These calculated values have been blurred a little, so none is exact

| compound | space group | system | functional | remark | (3+/+) charge transition level above the VBM [eV] |
|---|---|---|---|---|---|
| monoclinic hafnium oxide | P2₁/c | Vac_O-Hᵢ pair | approximate HSE | the atom fills the vacancy | 2.01 |